Ba$_7$Mg$_3$ [Amm2] by ML-DFT (r2SCAN) -> E$_f$ 0.01 eV atom⁻¹
AsGa [F-43m], point defect Mg$_{Ga}$ by ML-DD-RSH-CAM (remark: further charges may be stable) -> trap level E$_t$ − E$_v$ (−/0) 0.01 eV
amorphous HfSiO$_4$/PdSc interface, with 7 O/nm² at the interface by ML-DFT (r2SCAN) (remark: a learned potential made the glass) -> ideal work of separation with unrelaxed surfaces 2.69 J m⁻²
GaScTe$_3$ [Cc], (010) surface plane by ML-DFT (r2SCAN) -> ionisation energy 5.39 eV